Rough figures, taken from calculations and perturbed at random.

Modelling the Mg(Ti)-N(O) associate in anatase titanium dioxide with approximate DFT-r2SCAN, one finds that the metastable trap level Et − Ev (2-/-) is 1.43 eV.
Note on the C(O)-Hf(Zr) associate in monoclinic zirconia: metastable trap level Et − Ev (+/2+) with approximate DFT-HSE06 is 2.53 eV.
The approximate DFT-HSE06 data give the metastable trap level Et − Ev (3-/2-) for the Si(Hf)-Ta(Hf) associate in monoclinic HZO (Pc, ordered arrangement of the alloy atoms) (remark: some electrons of Si_Hf–Ta_Hf(-2) may be the host's own) as about 5.48 eV.
The approximate DFT-r2SCAN metastable trap level Et − Ev (2-/-) for the La(Zr)-H(i) associate in monoclinic HZO (Pc, ordered arrangement of the alloy atoms) is about 1.20 eV.
Evaluating the metastable trap level Et − Ev (-/0) for the F(O)-H(i) associate in monoclinic hafnium oxide with approximate DFT-HSE06 gives 5.79 eV.
Method: approximate DFT-HSE06; property: metastable trap level Et − Ev (0/+); structure: the Al(Mg)-Ga(Mg) associate in cubic magnesium oxide (Fm-3m); value: 5.26 eV.
The approximate DFT-r2SCAN metastable trap level Et − Ev (5+/6+) for the F(O)-N(O) associate in anatase titanium dioxide (remark: F_O–N_O(+6) has rearranged away from the named sites; F_O–N_O(+6) may not be converged) is about 0.99 eV.
System: the F(O)-F(O) associate in orthorhombic disilicon dinitride oxide (Cmc21); functional: approximate DFT-r2SCAN; metastable trap level Et − Ev (2-/-): about 3.17 eV.
The predicted metastable trap level Et − Ev (2-/-) for Sr on Hf's site in HfO2 (Pca21), using approximate DFT-r2SCAN, is about 1.3 eV.
Modelling Al on Si's site next to C on O's site in α-quartz SiO2 (P3221) (remark: Al_Si–C_O(-1) is lower with its parts further apart) with approximate DFT-r2SCAN, one finds that the metastable trap level Et − Ev (2-/-) is 4.80 eV.
The approximate DFT-HSE06 prediction for the metastable trap level Et − Ev (5-/4-) of the F(O)-Si(Hf) associate in hafnon (hafnium silicate) (remark: F_O–Si_Hf(-5) can rearrange into a lower defect; some electrons of F_O–Si_Hf(-5) may be the host's own; F_O–Si_Hf(-5) may not be converged) is about 6.61 eV.
This section concerns the Al(Ti) defect in tetragonal strontium titanate (I4/mcm) (remark: sensitive to the host's soft mode; the perfect host can distort, which the reference lacks), whose metastable trap level Et − Ev (-/0) in approximate DFT-HSE06 is about 0.14 eV.
Using approximate DFT-r2SCAN, we find that the metastable trap level Et − Ev (2-/-) for N on O's site next to N on O's site in theta-Al2O3 (C2/m) is about 2.94 eV.
We consider C on O's site next to S on O's site in monoclinic HfO2 (P21/c) (remark: C_O–S_O(+6) may not be converged; a level of C_O–S_O may be missing), for which the approximate DFT-r2SCAN metastable trap level Et − Ev (6+/7+) is -0.23 eV.
According to approximate DFT-HSE06, the metastable trap level Et − Ev (2-/-) for the Ca(Y)-H(i) associate in C-type yttrium oxide equals 2.71 eV.
The approximate DFT-r2SCAN result for the metastable trap level Et − Ev (4+/5+) of the S(O)-Cu(i) associate in baddeleyite-type hafnium oxide (remark: a level of S_O–Cu_i may be missing) is 0.05 eV.
Approximate DFT-HSE06 | the Al(Ga)-F(N) associate in wurtzite gallium nitride | metastable trap level Et − Ev (0/+) | about 2.07 eV
In approximate DFT-r2SCAN, the metastable trap level Et − Ev (0/+) associated with the F(O)-H(i) associate in α-alumina (R-3c) is about 3.18 eV.
